Machine-learning estimates, not calculations

estimated HSE06 hybrid DFT run on Si, complex formed by vanadium at an interstitial site and substitutional Pt finished: binding energy (positive if they attract) (Pt_Si(-1) + vanadium_i(0) → Pt_Si–vanadium_i(-1)) = 1.54 eV
ML-HSE06 hybrid DFT run on zinc-blende SiC, Co-Se pair (Co_i–Se_Si) finished: binding energy (positive if they attract) (Se_Si(+1) + Co_i(+1) + e⁻ → Se_Si–Co_i(+1)) = 0.19 eV